# Machine-learning estimates for real and hypothetical materials (not first-principles results)

ML-GW (G0W0@r2SCAN) run on InSiTe in P21/c finished: estimated electronic band gap = 1.41 eV
ML-r2SCAN on a learned potential's paths run on BaPd3Mo4O12 in P4/mmm, Ba migration by the vacancy mechanism, charge: 2, path: the easiest finished: migration energy barrier = 4.17 eV